Approximate values from a learned model.

Task: estimate the ML-r2SCAN with HSE06 band edges result for interstitial Ge (Ge_{i}) in GeO2 (germanium oxide) in #137 (growth conditions most conducive to defect formation) (remark: further charges may be stable).
Answer: ΔH_f (E_F = E_VBM + E_g/2) 2.12 eV

Q: What does ML-r2SCAN meta-GGA give for Y3Mn4Ge12 in Cmce?
A: The modulus of rigidity is 56 GPa.